Approximate values: calculated results with some random noise added.

The approximate HSE06 value of the E_b for Fermi level at the conduction band minimum (isolated defects minus complex) for substitutional magnesium on the zirconium site paired with a hydrogen interstitial defect in monoclinic zirconium oxide (P2₁/c) is about 0.3 eV.
Within approximate r²SCAN, the charge-state transition level (−2/−3) referenced to the VBM for the phosphorus–vacancy pair (E center) in alpha-germanium comes to about 0.88 eV.
If you need the band alignment shift δ(E_Ge − E_Si) for tin substituted for germanium or silicon at the interface of Ge grown on Si(111) (impurity sheet density 1.95×10¹⁴ cm⁻²), approximate r²SCAN gives 0.0 eV.
Checked the approximate HSE06 E_b for neutral pair from neutral constituents (isolated defects minus complex) for a vacancy of Mo next to a vacancy of Mo in 2H-MoS2 (P63/mmc) (remark: v_Mo–v_Mo can rearrange into a lower defect) and got about 2.90 eV.
